Estimates, from a fitted model

For each compound: ML-estimated atomic volume [Å^3]; ML-estimated Debye temperature [K]
SbRu2 (P-62m, no. 189) = 16.1 300
Co7Ge4H2O16 (Pmma, no. 51) = 10.7 460
La4SnAs = 32 200
CeBeAl5S10 = 20 380
FeH6B6O2N2Cl2 = 11.5 360
YSi5 = 19.5 500
Au2CdPr = 22 170
La2Ba2Co4O11 = 12.4 400